Approximate values from a learned model for possibly hypothetical materials (not first-principles results)

Within ML-PBEsol, CaMgMo2N4 (P6_3/mmc, hexagonal) is found to have an estimated band gap E_g of 0.25 eV. Within ML-r2SCAN, Ba2ThTiO6 (C2/m, monoclinic) is found to have an estimated band gap E_g of 3.40 eV.